Estimates from a network trained on simulations for real and hypothetical materials (not first-principles results).

ML-HSE06 run on Li2BeSi2PbO8 (P-3m1) finished: estimated band gap = 3.6 eV
ML-HSE06 run on Ba2HgF6 (P-3m1) finished: estimated band gap = 4.9 eV
ML-HSE06 run on SrMgDy5O9Cl·H2O (P1) (remark: 4f levels left out) finished: estimated band gap = 5.5 eV
ML-HSE06 run on Cd2ZnSe2S (Cm) finished: estimated band gap = 1.9 eV